About these data: all values are estimated by a machine-learned model of the named method and are neither calculated nor measured. Some random noise has been added.

In this work, the pairwise binding energy for a pair of adjacent defects in α-Al2O3 comprising the Pt-on-Al substitution and a vacancy on the Al sublattice (remark: all defects neutral) at the estimated HSE06 level is 2.6 eV.
The estimated HSE06 result for the interstitial-to-cluster binding energy of an extra Pt atom between lattice sites attached to the Sn2V cluster in silicon (remark: all defects neutral) is 3.6 eV.
Estimated HSE06 predicts the neutral-pair binding energy for the 1NN complex of Hf on the Si sublattice with the Ni interstitial in SiGe to be about 0.5 eV.
With estimated r2SCAN, the interfacial dopant segregation energy for a single Sn atom replacing Ge at an interface site in the Ag/Ge(111) stack (remark: an idealized interface) is about -0.3 eV.
Question: For a single Fe interstitial and the Ag_i defect side by side in rutile SnO2 (remark: all defects neutral), what is the pairwise binding energy in estimated HSE06? Answer: 0.27 eV.
Within estimated r2SCAN, the segregation energy (minimum dopant energy over interface sites minus its energy within the semiconductor) for a single Hf interstitial at the interface of TiGe2 on Si(111) (remark: an idealized interface) comes to -2.2 eV.
For the relaxed separation work of the interface between Pd(111) and VB(111) (CrB structure) containing 3.8e14 atoms/cm² of C (remark: this method has passed no lab check, and failed one on pairs that react), estimated r2SCAN+rVV10 yields 4.0 J/m2.
Going by estimated HSE06, the pair binding energy (energy of the isolated neutral defects minus that of the neutral pair) for the 1NN complex of Y occupying one Ge site with the Cd_Ge substitutional defect in germanium should be 1.5 eV.
Modelling the Mo_i defect at the interface that Si(001) forms with Hf (remark: an idealized interface) with estimated r2SCAN, one finds that the segregation energy (minimum dopant energy over interface sites minus its energy within the semiconductor) is -2.15 eV.
The estimated r2SCAN number for the relaxed interfacial work of separation of Bi(0001) in contact with Al-ended 211 MAX-type Nb2AlC(0001) across an interface containing H at a coverage of 0.43 ML (remark: not checked against measurements) is 0.81 J/m².
Estimated HSE06 defect binding energy (pair and separate parts all uncharged, positive means bound) for the 1NN complex of the Sb-on-In substitution with an interstitial Pt atom in zinc-blende InP: 1.3 eV.
Estimated r2SCAN separation energy per unit area (after relaxation, impurity kept on the side that minimizes the energy) for the V(110)/rhombohedral oxyfluoride-type YOF(0001) boundary decorated with 1.2e15 atoms/cm² of F (remark: not checked against measurements): 0.24 J/m2.
For the 1NN complex of Au on the In sublattice with a single Te atom replacing As in In0.5Ga0.5As, with In and Ga in alternate (001) planes (the real alloy is mostly random), estimated HSE06 gives the binding energy (drop in energy from two distant neutral defects to one neutral pair) as 0.66 eV.
The estimated r2SCAN dopant segregation energy (best interface site relative to the semiconductor interior, negative if the interface is preferred) for S substituting for Si at the buried interface of YGa2-covered SiGe(001) (remark: an idealized interface) is about -2.53 eV.
For the relaxed adhesion energy (work per area to split the interface, minimized over which surface keeps the impurity) for the Au(111)/Co-ended FeSi-type CoSi(111) junction incorporating N at a coverage of 0.85 ML (remark: not checked against measurements), the estimated r2SCAN value is about 0.8 J/m2.
The binding energy (separated minus paired, all defects neutral) obtained with estimated HSE06 for a complex of Nb substituting for Sn and substitutional Ba on the Sn site at nearest-neighbour separation in rutile SnO2 is 3.6 eV.
The estimated HSE06 result for the defect-defect binding energy of the nearest-neighbour pair of a single As atom replacing O and Mo at an interstitial site in β-Ga2O3 (remark: all defects neutral) is 2.21 eV.
